Values estimated by a neural network for materials that may not exist (not calculations)

Calculations on the PtTe–monolayer PtS2 interface with ML-r2SCAN+rVV10 with HSE06 band edges (remark: this method failed a lab check) yield an electron barrier of 0.83 eV.

With ML-r2SCAN with HSE06 band edges, we obtain for a missing arsenic atom in silicon diarsenide (SiAs2) (Pbam) (remark: further charges may be stable) a transition level above valence band (0/-1) of 0.69 eV.

With ML-DFT (r2SCAN), we obtain for Bi2LaO7Sb (Imma) a shear modulus of 70 GPa.

With ML-r2SCAN+rVV10, quasi-harmonic to first order, we obtain for AmIn11RbS4Se16 (P4/nbm) a mean linear thermal expansion at 300 K by r2SCAN of 12.8 10⁻⁶/K.

With ML-hybrid DFT (HSE06), we obtain for a (211) slab of nickel(II) dicyanamide (NiC4N6) (P4_2/mnm) (from the bulk band edges) an ionization energy of 7.78 eV.

With ML-r2SCAN+rVV10 with HSE06 band edges, we obtain for a missing antimony atom in Mg7Sb2Si2 (Cmm2) (growth conditions giving the lowest defect formation energy) (remark: further charges may be stable) a formation energy with Fermi level in mid gap of 1.60 eV.

Calculations on the Ti-Pt-Zn compound Ti5Pt6Zn (Immm) with ML-hybrid DFT (HSE06) yield a predicted band gap of 0.00 eV.

Calculations on copper(II) tantalate (CuTa2O6) (P2_1/c) with ML-r2SCAN+U, with HSE06's ε∞ yield a static permittivity of 33.4.

Calculations on iron on the aluminum site in Y2Al4S9 (yttrium aluminum sulfide) (Pbam) with an ML model of the study of a defect (r2SCAN, against HSE06's band edges) (remark: further charges may be stable) yield a defect's formation energy in mid-gap, under the growth that favours it of 0.40 eV.

With ML-DFT (r2SCAN), we obtain for RbBiF4 (rubidium bismuth fluoride) (Ama2) a hole mass of 4.0 m_e.

Calculations on MoP/6H-SiC(0001) with ML-r2SCAN with HSE06 band edges (remark: this method failed a lab check) yield an electron barrier of 0.63 eV.

Calculations on fluorine on the sulfur site in CdPSSc (R3m) (growth conditions giving the lowest defect formation energy) with ML-r2SCAN+rVV10 with HSE06 band edges (remark: further charges may be stable) yield a formation energy with Fermi level in mid gap of 1.13 eV.